Q: What does ML-r2SCAN give for AlZnNi2Pd2Rh18 (space group C2/m, No. 12)?
A: The N(EF) is 1.1 per eV per atom.